Crystal & Functional & Interface energy [J/m²] \\
\hline
α-FeSi2/BeTe(001) & ML-DFT-r2SCAN & 1.80 \\
ScPt/diamond(111) & ML-DFT-r2SCAN & 2.81 \\
CoGa3/ZnSe(110) & ML-DFT-r2SCAN & 0.85 \\
Ru2Si/AlN(0001) & ML-DFT-r2SCAN & 2.35 \\
YZn12/InGaAs2(001) & ML-DFT-r2SCAN & 0.52 \\
WN on ZnTe(110) & ML-DFT-r2SCAN & -0.54 \\
Nb5Si3 on Ga2AsSb(001) & ML-DFT-r2SCAN & 1.10 \\
Sm on BeTe(001) & ML-DFT-r2SCAN & -1.74 \\
VRh/ZnO(0001) & ML-DFT-r2SCAN & -1.14 \\
Pt3Si on O-terminated diamond(001) & ML-DFT-r2SCAN & -0.98 \\
SrSi/O-terminated diamond(110) & ML-DFT-r2SCAN & -2.10 \\
Yb3Ge5 on CdSe(10-10) & ML-DFT-r2SCAN & -0.47 \\
Y3Si5 on AlGaN2(10-10) & ML-DFT-r2SCAN & 0.44 \\
Yb3Si5 on CdTe(001) & ML-DFT-r2SCAN & 0.14 \\
TaS2/AlP(001) & ML-DFT-r2SCAN & 0.53 \\
NbN/AlGaSb2(001) & ML-DFT-r2SCAN & 0.27 \\
AuAl2 on 3C-SiC(110) & ML-DFT-r2SCAN & 2.05 \\
RuAl on InAs(110) & ML-DFT-r2SCAN & 1.03 \\
HfGe/α-Ga2O3(0001) & ML-DFT-r2SCAN & -3.32 \\
TaB2/BAs(001) & ML-DFT-r2SCAN & 1.65 \\
V3Pd/BeTe(001) & ML-DFT-r2SCAN & 1.12 \\
TaNi2Ga/AlSb(001) & ML-DFT-r2SCAN & 0.79 \\
Sb/AlP(001) & ML-DFT-r2SCAN & 0.83 \\
WGe2/4H-SiC(0001) & ML-DFT-r2SCAN & 2.04 \\